# Predictions of a model fitted to DFT

With ML-r²SCAN, we obtain for a neutral S vacancy in Cu2Mg7S8 [P-3m1] (S-rich) a formation energy of 3.9 eV.
With ML-r²SCAN, we obtain for a neutral Fe-site vacancy in monoclinic Fe6Cu [C2/m] (Fe-rich) a formation energy of 1.7 eV.
With ML-r²SCAN, we obtain for a neutral O-site vacancy in orthorhombic PbAlO(CO3) [Pnma] (O-rich) a formation energy of 4.5 eV.
With ML-r2SCAN+rVV10, we obtain for a neutral Se-site vacancy in rhombohedral Sr12Li4BiAs3Se10 [R-3m] (Se-rich) a formation energy of 5.1 eV.
With ML-r²SCAN, we obtain for a neutral S-site vacancy in rhombohedral ordered BaTe0.5Se0.375S0.125 [R-3m] (S-rich) a formation energy of 5.2 eV.
Calculations on a neutral O-site vacancy in trigonal Ag2Ti4O9 [P-3c1] (O-rich) with ML-HSE06 yield a formation energy of 4.0 eV.
Calculations on a neutral Cu-site vacancy in tetragonal Sr2Cu3As2O2 [I4/mmm] (Cu-rich) with ML-r²SCAN yield a formation energy of 0.6 eV.
With ML-r2SCAN+U, we obtain for a neutral O-site vacancy in triclinic Y4Zr3O12 [P-1] (O-rich) a formation energy of 6.7 eV.
Calculations on a neutral Rh vacancy in KRh2As2 [I4/mmm] (Rh-rich) with ML-r2SCAN+rVV10 yield a formation energy of 1.7 eV.
Calculations on a neutral O-site vacancy in tetragonal SrLa5Ti8Th2O24 [P-4m2] (O-rich) with ML-r²SCAN yield a formation energy of 6.4 eV.
Calculations on a neutral Te-site vacancy in monoclinic Sb2Te3 [C2/m] (Te-rich) with ML-r2SCAN+rVV10 yield a formation energy of 1.3 eV.
With ML-r2SCAN+rVV10, we obtain for a neutral I-site vacancy in cubic Cs2SeI6 [Fm-3m] (I-rich) a formation energy of 1.0 eV.
With ML-r²SCAN, we obtain for a neutral N vacancy in Ta3Ti7N14 [P31m] (N-rich) a formation energy of 0.2 eV.
Calculations on a neutral La-site vacancy in orthorhombic LaPdAu2 [Cmcm] (La-rich) with ML-r²SCAN yield a formation energy of 4.1 eV.
With ML-r²SCAN, we obtain for a neutral S vacancy in Sr2SiS4 [P2/m] (S-rich) a formation energy of 3.0 eV.
Calculations on a neutral Ge-site vacancy in orthorhombic SrGeOS [Pbcm] (Ge-rich) with ML-r²SCAN yield a formation energy of 2.6 eV.
With ML-r²SCAN, we obtain for a neutral C-site vacancy in orthorhombic YRu2BC [Cmcm] (C-rich) a formation energy of 1.3 eV.
With ML-r²SCAN, we obtain for a neutral Se vacancy in AgAsSe3 [C2/c] (Se-rich) a formation energy of 0.5 eV.
Calculations on a neutral Cu-site vacancy in rhombohedral Li3YCu8 [R3m] (Cu-rich) with ML-r²SCAN yield a formation energy of 1.0 eV.
With ML-r2SCAN+rVV10, we obtain for a neutral Se-site vacancy in monoclinic Ga6Se7 [P2_1/m] (Se-rich) a formation energy of 2.0 eV.
With ML-r²SCAN, we obtain for a neutral Mg-site vacancy in tetragonal CsKMgF4 [I4mm] (Mg-rich) a formation energy of 12.6 eV.
With ML-r²SCAN, we obtain for a neutral O vacancy in RuO [Pm-3m] (O-rich) a formation energy of 3.3 eV.
With ML-r²SCAN, we obtain for a neutral Ag-site vacancy in monoclinic Ag2HgSnTeS3 [Cm] (Ag-rich) a formation energy of 0.5 eV.
With ML-r2SCAN+U, we obtain for a neutral O vacancy in ZnNiSi2O6 [C2/c] (O-rich) a formation energy of 5.5 eV.